Estimated by a model fitted to DFT

Formula  Functional  Remark  Ideal work of separation [J/m2]
δ-NbN(100) with a Hf2Si(001) overlayer  surrogate r2SCAN+rVV10  -  3.2
Li(100) with a ScPd3(110) overlayer  surrogate r2SCAN+rVV10  -  2.8
CdTe(110) with a Zn(0001) overlayer  surrogate r2SCAN+rVV10  this method failed a lab check: work of separation  0.4
MgAl2Se4(0001) with a Sr2NI(0001) overlayer  surrogate r2SCAN+rVV10  -  0.1
P6/mmm HfB2(11-20) on Pm-3m PrHg(110)  surrogate r2SCAN+rVV10  -  2.6
LaSeF(10-10) with an Al(111) overlayer  surrogate r2SCAN+rVV10  this method failed a lab check: work of separation  0.4
Ag(111) with a V3B4(110) overlayer  surrogate r2SCAN+rVV10  -  2.4
CoAl(100) with a tetragonal MoO2(101) overlayer  surrogate r2SCAN+rVV10  -  3.8